Surrogate-model predictions (not simulated directly)

[ML-DFT-r2SCAN] Zr₃Co₄Cu [Pmmm]: maximum plasma energy ħω_p = 3.64 eV